| compound | symmetry | case | functional | result |
|---|---|---|---|---|
| ZrMo | R-3m, #166 | (0001) surface | ML-r2SCAN | adsorption energy of CO by r2SCAN -3.0 eV |
| Fe4CoAl2 | R-3m, #166 | (10-11) surface | ML-RPBE | adsorption energy of O by RPBE -0.8 eV |
| LaPd5Zn2 | I4/mmm, #139 | (001) surface | ML-r2SCAN | adsorption energy of O by r2SCAN -0.2 eV |
| MnRu2Ga3 | Cmmm, #65 | (131) surface | ML-r2SCAN | adsorption energy of Cl by r2SCAN -1.2 eV |
| CaZr | R-3m | (0001) surface | ML-r2SCAN | adsorption energy of CO by r2SCAN -1.9 eV |
| Na2PbUS4 | P2/m, #10 | (10-1) surface | an ML model of the study of adsorption in HSE06+D4 (starting from r²SCAN's structures) | adsorption energy of F by HSE06+D4 -0.4 eV |
| Tl2Bi6Te3Se3S6 | Cm | (010) surface | an ML model of the study of adsorption in HSE06 (starting from r²SCAN+rVV10's structures) | adsorption energy of CO by HSE06 -0.2 eV |
| TiMnCu2 | Pmmn, #59 | (010) surface | ML-r2SCAN | adsorption energy of H by r2SCAN -0.7 eV |
| Cu3Ni4ScO12 | Im-3 | (111) surface | ML-r2SCAN | adsorption energy of H by r2SCAN -2.2 eV |
| V4Pt3Se6S8 | P-3, #147 | (0001) surface | ML-RPBE | adsorption energy of C by RPBE 4.4 eV |
| Ni3InSn4Sb | P3m1 | (10-11) surface | an ML model of the study of adsorption in HSE06+D4 (starting from r²SCAN+rVV10's structures) | adsorption energy of COOH by HSE06+D4 -0.8 eV |
| Hf4ZrN5 | I4/m, #87 | (121) surface | ML-RPBE | adsorption energy of O by RPBE -1.3 eV |
| Sc4SiAsS2 | P-3m1 | (0001) surface | ML-RPBE | adsorption energy of H2O by RPBE -0.9 eV |
| Zr2MnFe3 | R-3m, #166 | (0001) surface | ML-RPBE | adsorption energy of O by RPBE -2.0 eV |
| MoZn3 | I4/mmm, #139 | (114) surface | ML-RPBE | adsorption energy of S by RPBE -1.7 eV |
| Ru5Si3 | P63/mcm | (0001) surface | ML-r2SCAN | adsorption energy of O by r2SCAN -0.3 eV |
| Tm5MgRu6 | Immm, #71 | (001) surface | ML-r2SCAN | adsorption energy of CO by r2SCAN -3.0 eV |
| KCuAsO4 | I-4 | (100) surface | an ML model of the study of adsorption in HSE06+D4 (starting from r²SCAN+rVV10's structures) | adsorption energy of CO by HSE06+D4 -0.5 eV |
| V6CoPd | Pm-3, #200 | (100) surface | ML-RPBE | adsorption energy of H by RPBE -0.8 eV |
| Ba2Cu2O7 | Fd-3m, #227 | (111) surface | ML-r2SCAN | adsorption energy of O by r2SCAN 2.2 eV |
| LaCu4B2 | P42/mnm, #136 | (100) surface | an ML model of the study of adsorption in HSE06 (starting from r²SCAN's structures) | adsorption energy of CO by HSE06 -1.6 eV |
| S5Se8 | Pmmm, #47 | (122) surface | ML-RPBE | adsorption energy of COOH by RPBE 0.3 eV |
| Mn2RhCu4 | Cmmm, #65 | (201) surface | ML-RPBE | adsorption energy of CH3 by RPBE 0.8 eV |
| Rb4N6Se3S2 | P31m, #157 | (10-10) surface | ML-r2SCAN | adsorption energy of C by r2SCAN 4.4 eV |